Learned estimates of DFT results (not calculations).

When trigonal Ba2P(11-21) surface (space group P-3, trigonal) is calculated with ML-r²SCAN+D4, the work function is 2.25 eV.
We ran ML-r²SCAN+rVV10 on the SrF2(110)/AlP(100) interface (remark: this method failed a lab check) and found that its work of separation is 1.11 J/m².
When GaRuSe (space group Pmma) is calculated with ML-r2SCAN, the predicted band gap is 0.00 eV.
We ran ML-HSE06 on triclinic K3VS3O12 (space group P-1, triclinic) and found that its predicted band gap is 3.29 eV.
When Mg4ZrN4 (space group P-1) is calculated with ML-r²SCANh, the electronic permittivity is 5.19.
When tetragonal SO2(100) surface (space group P41212, tetragonal) is calculated with ML-r²SCAN+U+rVV10, the surface energy is 0.21 J/m².
We ran ML-HSE06 + spin-orbit coupling on GeSn (Sn content 9.375%)/In0.0625Al0.9375As0.5625P0.4375, (001) orientation, at the in-plane lattice constant of Al0.8125Ga0.1875P (remark: this method failed a lab check) and found that its electron barrier from the first layer into the second is -0.12 eV.
When amorphous SiO2-P2O5-Ta2O5-HfO2 (molar ratio 62.9:15.7:10.1:11.3) is calculated with ML-r²SCAN with HSE06's shift (remark: a learned potential made the glass; this method failed a lab check), the predicted Tauc gap is 5.38 eV.